Estimated by a model fitted to DFT

1. Na(110) on IrO2(101) (rutile structure): surrogate r2SCAN+rVV10 (remark: this method has passed no lab check, and failed one on pairs that react) ideal work of separation 2.24 J/m^2
2. Fm-3m Co2FeSi(111) on Cmcm Al2TiO5(010): surrogate r2SCAN+rVV10 (remark: this method failed a lab check: work of separation) ideal work of separation 1.32 J/m^2